ML-r2SCAN+rVV10 gives Gd1 K6 Se10 Zr4 (R3m) a formation energy of -1.60 eV/atom. ML-r²SCAN gives In1 O8 Rb1 W2 (C2/c) a hole mass of 4.8 m₀. an ML model of a dielectric-dependent hybrid with spin–orbit coupling gives a β-Al0.75In0.25GaO3/β-(Al0.625Ga0.375)2O3 heterostructure (substrate: β-AlIn0.25Ga0.75O3(001)) (remark: this method failed a lab check) a barrier height for holes going from the first layer to the second layer of 0.18 eV. ML-HSE06 gives CsAgGeF6 (Pmmm) a formation energy of -2.43 eV/atom. ML-r²SCAN predicts that the (112) surface of Hf2SiP (I41/amd) has a vacuum work function of 4.06 eV. an ML model of a learned potential gives glassy Ge0.77Al0.13Y0.1O1.325N0.374 a dens. of 3.90 g/cm³. ML-HSE06 predicts that Cs1 F6 In1 Mg1 (Cmm2) has an electronic part of the relative permittivity (εel) of 2.05. ML-r2SCAN+rVV10 predicts that a (01-18)-oriented Bi2 Pb1 S2 Se2 surface (R-3m) has a specific surface energy of 0.46 J/m2. an ML model of a dielectric-dependent hybrid with spin–orbit coupling predicts that a β-Al0.5In0.25Ga1.25O3/β-AlGaO3 heterostructure (substrate: β-Al1.25Ga0.75O3(001)) (remark: this method failed a lab check) has a barrier height for holes going from the first layer to the second layer of 0.24 eV. ML-HSE06 gives amorphous As43Se45Te12 (remark: a learned potential made the glass) a predicted band gap (tail states excluded) of 1.93 eV. ML-HSE06 gives Y3CoO6 (Cmc21) a shear modulus μ of 61 GPa. ML-r²SCAN gives Cd4ZnO5 (R-3) an ion-clamped dielectric constant (r²SCAN) of 6.33. ML-r2SCAN with HSE06 band edges gives ZnO(0001) with a LaIr5 overlayer (remark: this method failed a lab check) a Schottky barrier height for electrons of -0.41 eV. ML-r2SCAN+rVV10 with HSE06 band edges gives P6/mmm NbB2(10-11) on Cmc21 Ca3Ti2O7(100) (remark: this method failed a lab check) a Schottky barrier height for electrons of 0.40 eV. ML-r2SCAN+rVV10 gives In1 N1 Se1 (Pnma) (remark: without LO-TO splitting) an ω_max(Γ) of 1899 1/cm. an ML model of a dielectric-dependent hybrid with spin–orbit coupling predicts that a β-Al0.75In0.25GaO3/β-Al0.75In0.5Ga0.75O3 heterostructure (substrate: β-Al0.75Ga1.25O3(001)) (remark: this method failed a lab check) has a barrier height for electrons going from the first layer to the second layer of -0.44 eV. ML-r2SCAN+rVV10 gives amorphous P7Se60Te33 (remark: a learned potential made the glass) a dens. of 4.74 g/cm³. ML-r2SCAN+rVV10 gives W3TeSe5 (Cmc21) a predicted band-gap energy of 1.11 eV. ML-HSE06 with spin–orbit coupling predicts that a GaAsSb (Sb fraction 0.75)/In0.0625Al0.625Ga0.3125As0.4375Sb0.5625 heterostructure (substrate: In0.375Al0.625As(001)) (remark: this method failed a lab check) has a barrier height for holes going from the first layer to the second layer of 0.45 eV. ML-r²SCAN gives a (031)-oriented C9 Cr2 Rb6 Ti1 surface (Immm) a vacuum work function of 1.97 eV. an ML model of the study of adsorption in HSE06+D4 (starting from r2SCAN's structures) predicts that the (001) surface of NiSnO3 (Pnma) has an E_ads of OH (HSE06+D4) of 0.99 eV. ML-r2SCAN+rVV10 with HSE06 band edges predicts that the Im-3m Mo(100)/P-4m2 AlGaAs2(100) [zincblende (110)] interface (remark: this method failed a lab check) has a Schottky barrier height for electrons of 0.92 eV. ML-r2SCAN+rVV10 with HSE06 band edges predicts that Sn(100) on HfSiO4(101) (zircon structure) has a Schottky barrier height for electrons of 3.54 eV. ML-r²SCAN gives Ca3 Cl2 Cu3 La1 O6 (I4mm) (remark: without LO-TO splitting) an ω_max(Γ) of 608 1/cm.